Estimates, from a fitted model

Columns: ML-estimated elastic constant C11 [gigapascals]; ML-estimated Debye temperature [K]; ML-estimated linear thermal expansion coefficient [10⁻⁶/K]; ML-estimated atomic volume Ω [Å³]
Cs7W2Br15 = 18.6, 109, 32, 38
Zn₀.₇₄Fe₀.₁₈Mg₀.₀₈Al₁.₃₉In₀.₆O₄ = 288, 592, 6.6, 10.6
InMoF₆ = 48.9, 246, 22, 15.6
LiGd₀.₂₅Y₀.₇₅Cl₄ = 44.6, 243, 22, 24
LaSb12Rh4 = 173, 263, 11, 24
Y2O2Se = 198, 415, 10, 17.1
Ti₀.₄Al₀.₆B₁.₉₇ = 542, 957, 9, 8.5
Hf₀.₅La₀.₅O₁.₉₀₉ = 299, 460, 9, 14.1
Ti2SnTe6 = 70, 174, 16, 29
CeCu₁₁Ti (I4/mmm, tetragonal) = 168, 299, 15, 13.7
Fe₈S = 206, 410, 12, 12.2
Li₀.₂₁Mg₅.₇₉ = 60, 402, 26, 23
MnCF₃ = 118, 390, 16, 12.0
Ru₀.₉Pt₀.₁O₂ = 381, 544, 5.8, 10.5
MnGeO₄ = 337, 625, 5.7, 10.0
TmFe3SiGe2 = 222, 382, 12, 14.7
Dy₁.₆Ho₀.₄Ti₂O₇ (Fd3̄m, cubic) = 337, 520, 9, 11.8
GaAs0.91P0.09 = 118, 350, 6.2, 22
Ca3SnF10 = 124, 408, 17, 13.1
VNbW = 334, 324, 6.4, 16.0
Cs₂AgAuI₆ = 24.2, 103, 36, 42
Fe₀.₃₉Pt₀.₆₁ = 330, 298, 11, 14.1
Fe2.925Ca0.0567Sr0.0243Mg0.069Al1.9Zr3O12 = 290, 585, 5.8, 11.0
P3Se = 61, 233, 14, 23
Al₃I = 68, 252, 17, 25
SiRu₃ = 407, 431, 9, 13.1
K₂.₈₅Rb₀.₁₅YbV₂O₈ = 108, 351, 14, 16.0
Cs₂CdHgICl₄ = 34.0, 132, 29, 34
YIr₂B₂C (I4/mmm, tetragonal) = 334, 343, 6.3, 12.4
Mn₀.₂Cu₀.₈ = 147, 328, 17, 12.5
Hf6Ir7Al16 = 268, 339, 9, 15.8
Sr₂GaPFeO₃ = 188, 379, 14, 15.1